ML estimates for possibly hypothetical materials (not first-principles results)

[ML-r2SCAN+rVV10 with HSE06 band edges] monolayer GaS on V(110) (remark: this method failed a lab check): electron barrier = 1.46 eV
[ML-r²SCAN] Mg3CdS4 in Pmn21, temperature: 300: mean lattice thermal conductivity with one isotope of each element at 300 K by the Boltzmann equation in r2SCAN = 9.6 W/(m K)
[ML-r²SCAN] CaTi2Pt2 in P4/mbm, (110) surface: work function = 3.05 eV
[ML-r²SCAN] SrGa6 in P4/nbm: estimated band gap = 0.00 eV
[an ML model of a dielectric-dependent hybrid+SOC] La₀.₅Y₀.₅Al₀.₂₅Sc₀.₇₅O₃/KNbO₃ heterojunction, (001) orientation, at the in-plane lattice constant of NdGaO₃ (remark: this method failed a lab check): electron barrier from the first layer into the second = -3.57 eV
[ML-r2SCAN+rVV10] Si₀.₆₈Zn₀.₁₈Ga₀.₁₄O₁.₇₅ glass (remark: a learned potential made the glass): density = 2.90 g/cm³
[ML-r2SCAN+rVV10 with HSE06 band edges] BeO(101̄0) covered by Co₂Si(001) (remark: this method failed a lab check): electron barrier = 5.22 eV
[ML-HSE06] AlSb in F-43m, C on Sb's site (remark: further charges may be stable): transition level above valence band (0/-1) = 0.05 eV
[ML-r2SCAN+rVV10] NaHF₂(011̄2) on an In₂O₃(110) substrate (remark: this method failed a lab check): work of separation = 0.80 J/m²
[ML-r²SCAN] Zr4Ta4Cu2Se17 in Fd-3m, (100) surface: adsorption energy of C by r2SCAN = 3.81 eV
[ML-r2SCAN+rVV10 with HSE06 band edges] cubic BiRa₃N in #221, radium interstitial (remark: further charges may be stable): transition level above valence band (+1/0) = 0.65 eV
[ML-r²SCAN] monoclinic Sn₂PdLa in #11: phonon-limited resistivity at 300 K = 32.5 μΩ cm